{"formula": "Y4Ni21Bi2Sb6Pd7", "sg": "I4/mmm", "case": "(001) surface", "xc": "ML-r2SCAN meta-GGA", "adsorption energy of N by r2SCAN [eV]": 1.32}
{"formula": "TiAg3Zn12", "sg": "P4/mmm", "case": "(001) surface", "xc": "ML-r2SCAN meta-GGA", "surface energy [J/m²]": 1.02}
{"formula": "Sr₃Te₂O₉", "sg": "C2", "xc": "ML-r²SCANh", "estimated band gap [eV]": 4.08}
{"formula": "rubidium barium neptunium sulfide Rb₃Ba₂NpS₆", "sg": "C2/m", "xc": "ML-r²SCAN+rVV10", "hole mass [m_e]": 10.0}
{"formula": "ordered Ba₀.₈Ca₀.₂ZrO₃(011̄8)", "sg": "R3̄m", "xc": "ML-r2SCAN meta-GGA", "surface energy [J/m²]": 1.25}
{"formula": "Ta₂O₅(110) with a Ni(111) overlayer", "xc": "ML-r²SCAN+rVV10", "remark": "this method failed a lab check", "work of separation [J/m²]": 1.39}
{"formula": "calcium yttrium silver oxide CaY₂Ag₂O₅", "sg": "P2₁/m", "case": "calculated at 300 K", "xc": "ML-r2SCAN meta-GGA", "isotopically pure lattice thermal conductivity [W/(m K)]": 6.1}
{"formula": "TaCu8GePt8", "sg": "P4/mmm", "xc": "ML-r²SCAN, from the Fermi surface", "mean plasma frequency [eV]": 4.38}
{"formula": "ordered Ba₂Si₁.₇₅Ge₀.₂₅NiO₇", "sg": "C2/c", "xc": "ML-HSE06 hybrid DFT", "electronic permittivity": 3.02}
{"formula": "yttrium copper rhenium germanide YCu₂ReGe", "sg": "I4mm", "xc": "ML-r2SCAN meta-GGA", "energy of formation [eV per atom]": -0.24}
{"formula": "Fm-3m RbBr(110) on Fm-3m KBr(100)", "xc": "ML-r²SCAN+rVV10", "remark": "this method failed a lab check", "work of separation [J/m²]": 0.25}
{"formula": "amorphous Ge44Fe34Ta17La5 oxide", "xc": "ML-r²SCAN+rVV10", "remark": "a learned potential made the glass", "density [g/cm³]": 5.21}
{"formula": "amorphous 52.4Al₂O₃·32.3GeO₂·8.9B₂O₃·6.5ZrO₂", "xc": "ML-r2SCAN meta-GGA", "remark": "a learned potential made the glass", "static dielectric constant": 8.6}
{"formula": "Fm-3m CoSi2(110) on Pmmn Cu3Al(100), fit 4", "xc": "ML-r²SCAN+rVV10", "remark": "this method failed a lab check", "work of separation [J/m²]": 3.18}
{"formula": "NpS₂Se₂", "sg": "C2/m", "xc": "ML-r²SCAN+rVV10", "energy of formation [eV per atom]": -1.07}
{"formula": "ZnGeSb₂", "sg": "I4̄2d", "case": "Ge vacancy, growth conditions giving the lowest defect formation energy", "xc": "ML-r²SCAN+rVV10 with HSE06 band edges", "remark": "further charges may be stable", "formation energy with Fermi level in mid gap [eV]": 1.29}
{"formula": "a-SiO₂ with a Tc₃Ti overlayer", "xc": "ML-r2SCAN meta-GGA", "remark": "a learned potential made the glass", "unrelaxed work of separation [J/m²]": 1.95}
{"formula": "MgGa₂O₄(001) with a Pb(001) overlayer", "xc": "ML-r²SCAN+rVV10", "remark": "this method failed a lab check", "work of separation [J/m²]": 0.42}
{"formula": "intermetallic Ti₅Ta₅Nb₂", "sg": "Immm", "xc": "ML-r2SCAN meta-GGA", "shear modulus [GPa]": 41.9}
{"formula": "YSb₃O₆", "sg": "R3̄", "xc": "ML-r2SCAN meta-GGA", "bulk modulus [GPa]": 40.3}
{"formula": "SbS", "sg": "Pbcn", "xc": "ML-HSE06 hybrid DFT", "estimated band gap [eV]": 1.11}
{"formula": "barium molybdenum oxide Ba₂MoO₄", "sg": "Immm", "xc": "ML-r2SCAN meta-GGA", "shear modulus [GPa]": 61}
{"formula": "ordered Ga₀.₇₅Al₀.₂₅Se", "sg": "P6₃mc", "xc": "ML-HSE06 hybrid DFT", "electronic permittivity": 6.41}
{"formula": "Ba2Ca2InI9", "sg": "P-31m", "xc": "ML-HSE06 hybrid DFT", "estimated band gap [eV]": 3.58}
{"formula": "europium strontium rhodium germanide EuSrRh₄Ge₄", "sg": "Cmmm", "xc": "ML-r2SCAN meta-GGA", "estimated band gap [eV]": 0.00}
{"formula": "Na₆CrNi₂H₃O₁₂", "sg": "P1̄", "xc": "ML-r²SCAN+U", "mean electron mass [electron masses]": 8.1}
{"formula": "Li5Fe3As2O10", "sg": "P1", "xc": "ML-r²SCAN+U, with HSE06's ε∞", "static permittivity": 16.5}
{"formula": "orthorhombic YSi(111)/orthorhombic InGaN₂(010) [wurtzite (10-10)]", "xc": "ML-r²SCAN+rVV10", "remark": "this method failed a lab check", "work of separation [J/m²]": 2.29}
{"formula": "Rb4Th7ScP12", "sg": "P-3m1", "xc": "ML-HSE06 hybrid DFT", "estimated band gap [eV]": 0.68}
{"formula": "Tl₈Al₄Si₂O₃Se₁₁", "sg": "P1", "xc": "ML-r²SCAN+rVV10", "shear modulus [GPa]": 9.0}
{"formula": "interface between V₃Pt and GaSb(110)", "xc": "ML-r2SCAN meta-GGA", "interface energy [J/m²]": 0.94}
{"formula": "intermetallic CeCu₅Pd", "sg": "Pnma", "xc": "ML-r2SCAN meta-GGA", "estimated band gap [eV]": 0.00}